a-P-Si-O (cation ratio P:Si = 56:44)
functional: ML-r2SCAN+rVV10
remark: a learned potential made the glass
formation energy per atom (E_form): -2.5 eV/atom

La3SbS3 in I4132, (310) surface
functional: ML-DFT (r2SCAN)
specific surface energy: 0.7 J m⁻²

Zr3Ni5 in Pmmm, orthorhombic
functional: ML-DFT (r2SCAN)
plasma energy ħω_p: 3.4 eV

amorphous Ti0.5Zr0.5O1.45N0.36 gate dielectric on AlGaAs2
functional: ML-r2SCAN with hybrid band edges
remark: a learned potential made the glass; this method failed a lab check
conduction band discontinuity (Ti0.5Zr0.5O1.45N0.36 minus AlGaAs2): -0.1 eV

N2SeS2O2 in C2/c, monoclinic
functional: ML-DFT (r2SCAN)
high-frequency dielectric constant ε∞ (r2SCAN): 4.0

ZnSiO3(100) (C2/c) on top of HfTe2(0001) (P-3m1), fit 2
functional: ML-r2SCAN+rVV10
remark: this method failed a lab check
work of separation per unit area: 0.5 J m⁻²

Ra3MgTe2Se3 in P63/mcm
functional: ML-r2SCAN+rVV10
heat of formation: -1.7 eV/atom

a-Bi-Zr-Si-O (cation ratio Bi:Zr:Si = 58:23:19)
functional: ML-r2SCAN with HSE06's shift
remark: a learned potential made the glass; this method failed a lab check
estimated Eg (Tauc): 3.7 eV

Na4BeGaSi4Te12Cl in I-4, at 300 K
functional: ML-DFT (r2SCAN)
isotopically pure lattice thermal conductivity: 0.3 W/m-K

Tm3FeSi3 in C2/m, monoclinic, paired Fe-on-Si and Si-on-Fe antisites, charge: 0
functional: ML-DFT (r2SCAN)
antisite pair formation energy (nearby sites): 1.8 eV

Li4NpO5 in I4/m, tetragonal
functional: ML-r2SCAN and HSE06
ε_inf: 3.8

crystalline Ti3Nb on an amorphous ZrO2 substrate
functional: ML-DFT (r2SCAN)
remark: a learned potential made the glass
unrelaxed W_sep: 4.7 J m⁻²